# Machine-learning estimates for materials that may not exist (not calculations)

Q: What does ML-r²SCAN give for Mn3BiN (Pm-3m)?
A: The bare plasma frequency ω_pl is 3.0 eV.

Q: What does ML-r2SCAN+rVV10 with HSE06 band edges give for Pnma Cs2S(001) on C2/c BiO2(001)?
A: The valence band lineup (Cs2S measured from BiO2) is 1.7 eV.

Task: estimate the ML-r2SCAN with HSE06's shift result for amorphous Bi67Sr16Y9B8 oxynitride with 45% N (remark: a learned potential made the glass; this method failed a lab check).
Answer: predicted Tauc-plot optical bandgap 2.2 eV

Q: What does ML-r2SCAN with hybrid band edges give for a-TiO1.22N0.52 deposited on InGaAs2 (remark: a learned potential made the glass; this method failed a lab check)?
A: The conduction band lineup (Ti1O1.22N0.52 measured from InGaAs2) is 1.0 eV.

Task: estimate the ML-r2SCAN+rVV10 result for an AlInN2 (010) [wurtzite (10-10)]/HfSiO4 (100) junction (remark: this method failed a lab check).
Answer: ideal work of separation (W_sep) 1.2 J m-2

Task: estimate the ML-r²SCAN result for NbWFe4 (P-3m1).
Answer: bare plasma frequency ω_pl 2.6 eV

Task: estimate the ML-r²SCAN result for La6AmO12 (R-3) (remark: without LO-TO splitting).
Answer: highest Γ-point phonon frequency 609 cm-1

Q: What does ML-r2SCAN+rVV10 give for Li3Sc2HCl10 (P212121)?
A: The formation energy from the elements is -2.1 eV atom⁻¹.

Q: What does ML-r2SCAN+rVV10 with HSE06 band edges give for a CeO2 (111)/ZnGeN2 (010) heterostructure?
A: The valence band lineup (CeO2 measured from ZnGeN2) is -1.2 eV.

Task: estimate the ML-r2SCAN+rVV10 result for the (105) surface of Y3SiSe2 (Immm).
Answer: surface energy γ 0.9 J m-2

Q: What does ML-r²SCAN give for the (112) surface of CrMnFe14 (P4/mmm)?
A: The electron work function is 4.5 eV.

Task: estimate the ML-r²SCAN result for CaSiN2 (Cmce).
Answer: bulk elastic modulus 134 GPa

Task: estimate the ML-HSE result for K2(SH)(SeH) (Pm).
Answer: ε_∞ 2.8

Q: What does ML-r2SCAN+rVV10 give for amorphous silicon-arsenic-selenium (45 at.% Si, 31 at.% As and 24 at.% Se) (remark: a learned potential made the glass)?
A: The dens. is 3.6 g/cc.

Task: estimate the ML-r2SCAN+rVV10 with HSE06 band edges result for Bi (0001) on top of B2O3 (01−11) (trigonal boria structure).
Answer: Schottky barrier height for electrons 2.9 eV

Q: What does ML-r²SCAN give for TiFeCuP (F-43m)?
A: The bulk elastic modulus is 171 GPa.

Q: What does ML-r2SCAN+rVV10 with HSE06 band edges give for Cd (0001) on top of LaGaO3 (100) (orthorhombic perovskite structure)?
A: The Schottky barrier height for electrons is 1.7 eV.

Task: estimate the ML-r2SCAN+U result for IrOF3 (P212121).
Answer: formation energy from the elements -1.4 eV atom⁻¹

Q: What does ML-r2SCAN+rVV10 give for Sn5Bi4Se (I4/mmm)?
A: The predicted energy band gap is 0.0 eV.

Q: What does ML-r2SCAN+U give for PdPt7W8O38 (Cmcm)?
A: The hole effective mass m_p* is 3 m0.

Q: What does ML-r²SCAN give for the (110) facet of Th3In (I-4)?
A: The electron work function is 3.3 eV.

Task: estimate the ML-HSE result for Ba3Tb2Cu2PtO10 (C2/m) (remark: 4f levels left out).
Answer: predicted energy band gap 3.5 eV

Task: estimate the ML-r2SCAN with HSE06 band edges result for Pd5B2/ZnTe (001) (remark: this method failed a lab check).
Answer: Schottky barrier height for electrons 1.3 eV

Q: What does ML-r²SCAN give for PbSeSO6 (R3m)?
A: The formation energy from the elements is -1.2 eV atom⁻¹.

Q: What does ML-r2SCAN+rVV10 with HSE06 band edges give for a SrO (100)/Cu2SiS3 (010) heterostructure?
A: The valence band lineup (SrO measured from Cu2SiS3) is -1.0 eV.

Q: What does ML-r²SCAN give for the (11-2) facet of W3Al4Ge2 (C2)?
A: The electron work function is 4.5 eV.

Q: What does ML-r2SCAN+rVV10 give for Sb (0001) on top of BaWO4 (001) (scheelite structure) (remark: this method failed a lab check)?
A: The separation work is 0.3 J m-2.

Task: estimate the ML-r²SCAN result for ZrNi/InGaP2 (110).
Answer: specific interface energy γ_i -0.6 J m-2

Q: What does ML-r²SCAN give for amorphous Co54W33Nb13 (remark: a learned potential made the glass; the modulus is about 15% above a fully relaxed glass's)?
A: The tensile modulus is 180 GPa.

Task: estimate the ML-r2SCAN+rVV10 with HSE06 band edges result for substitutional O on the As site (OAs) in AgAl3As2Te2 (P-4m2) (optimal growth conditions for forming the defect) (remark: further charges may be stable).
Answer: formation energy for E_F in the middle of the band gap 2.9 eV

Q: What does ML-r²SCAN give for the (010) surface of Y3RhGa3 (C2/m)?
A: The surface energy γ is 1.4 J m-2.

Q: What does ML-HSE give for amorphous Ta18.3Si12.8La3.4O43.9N21.6 (remark: a learned potential made the glass)?
A: The predicted E_g including tail states is 3.4 eV.